| Formula | Space group | Case | Method | Remark | Result |
|---|---|---|---|---|---|
| SmRuCe | P2_13 | (110) surface plane | ML-RPBE | - | E_ads(C) from RPBE 1.8 eV |
| hexagonal TiB2 (10-12)/rhombohedral KNdS2 (0001) | - | - | ML-r2SCAN+rVV10 | this method failed a lab check | work per unit area to separate the interface into two free surfaces 0.5 J/m2 |
| YHf3Ta2NiN5 | Cmcm | - | ML-r2SCAN | - | ωp 3.2 eV |
| 1L ZrS3/Co (0001) | - | - | ML-r2SCAN+rVV10 with HSE06 band edges | this method failed a lab check | ΦBn 0.2 eV |
| amorphous 69.3SiO2·13.6K2O·17ZrO2 | - | - | ML-r2SCAN+rVV10 | a learned potential made the glass | Young's modulus E 50 GPa |
| Ga3AsP2 | Imm2 | temperature: 300 | ML-r2SCAN+rVV10 | - | mean κ_lat at room temperature with no phonon–isotope scattering (r2SCAN phonon BTE) 50 W m⁻¹ K⁻¹ |
| hexagonal YGa2 (10-11)/orthorhombic CaB2O4 (101) | - | - | ML-r2SCAN+rVV10 | this method failed a lab check | work per unit area to separate the interface into two free surfaces 0.7 J/m2 |
| Zr3Cu4Si2 contact to AlGaAs2 (001) | - | - | ML-r2SCAN | - | γ_int 0.4 J/m2 |
| defect chalcopyrite ZnIn2Se4 (100)/cubic Si (110), fit 2 | - | - | ML-r2SCAN+rVV10 | this method failed a lab check | work per unit area to separate the interface into two free surfaces 1.4 J/m2 |
| LiHoP2O7 | P2_1/c | - | ML-r2SCAN | - | CBM effective mass 0.6 m_e |
| RbNbO2F2 | Cm | - | ML-r2SCAN+rVV10 | - | bulk elastic modulus 59 GPa |
| ZnSc4Te4 | Cm | (010) surface plane | ML-r2SCAN+rVV10 | - | surface energy γ 0.7 J/m2 |
| FeRhGe2 | R-3m | (02-21) surface plane | ML-RPBE | - | E_ads(H) from RPBE -0.1 eV |
| CuSe12S5 | R-3m | - | ML-optB86b-vdW | - | E_form 0.1 eV/atom |
| LaAsO4 (lanthanum arsenate) | P2_1/c | - | ML-r2SCAN | - | average linear thermal expansivity at room temperature 8 ×10⁻⁶ K⁻¹ |
| 1L MoTe2/Ta (110) | - | - | ML-r2SCAN+rVV10 | - | unrelaxed interfacial cleavage energy 1.6 J/m2 |